We take the ML-estimated enthalpy of formation of C3Ta4 to be -0.61 eV atom⁻¹.
Among its properties, KFeSe2O8 (C2/m) has an ML-estimated highest zone-centre phonon frequency of 940 cm⁻¹.
Does anyone have the ML-estimated fundamental band gap of Sm4AlSbS9 (Aea2) handy?
It's 2.29 eV.
Co0.17Ni0.83Pt3 is characterized by a room-temperature ML-estimated elastic modulus of 310 GPa.
In addition, the ML-estimated thermal conductivity κ of Nb2Pt3S8 is 4.09 W/(m K).
DyGe2C2 has an ML-estimated Debye temperature that is 345 K.
Summary
ErPt2B2C
ML-estimated elastic constant c44: 66 gigapascals
ML-estimated formation enthalpy of RuAg4 at 300 K: 0.27 eV/atom
The ML-estimated band gap of Yb2HC6S2N9 is roughly 3.53 eV.
fwiw the ML-estimated elastic constant C11 of KCsBr2 [Fm-3m] is 41.0 GPa
P0.25N0.75 has a room-temperature ML-estimated band gap energy of 3.23 electron volts.
# ML-estimated band gap of YMgSeO: 1.23 electron volts